Estimates for ideal, clean interfaces

Within ML-estimated r2SCAN+rVV10, Ce(111) on a LiYF4(112) (scheelite type) substrate (remark: this method failed a lab check: a work of adhesion's change between two substrates) is found to have a work of separation of 0.81 J/m².
Within ML-estimated r2SCAN+rVV10, PtSi(101) [Pnma] on ZrB12(110) [Fm-3m] is found to have a work of separation of 3.12 J/m².
V2MoO8(010) [Cmm2] on Cu3TaSe4(110) [P-43m] was studied in ML-estimated r2SCAN+rVV10, where its work of separation equals 0.62 J/m².
Fd-3m MgCu2(100) on Pbcn Mo2C(111) was studied in ML-estimated r2SCAN+rVV10, where its work of separation equals 3.51 J/m².
BaPd(010) [Cmcm] on NbIr(110) [P4/mmm] was studied in ML-estimated r2SCAN+rVV10, where its work of separation equals 1.91 J/m².
AlTi4N3(0001) [P63/mmc] on Ir(100) [Fm-3m] was studied in ML-estimated r2SCAN+rVV10, where its work of separation equals 6.75 J/m².
Pd(110) [Fm-3m] on LaTaO4(001) [P21/c] was studied in ML-estimated r2SCAN+rVV10 (remark: this method failed a lab check: work of separation), where its work of separation equals 1.36 J/m².
Within ML-estimated r2SCAN+rVV10, Si2N2O(110) [Cmc21] on Ca3SnO(110) [Pm-3m] is found to have a work of separation of 2.09 J/m².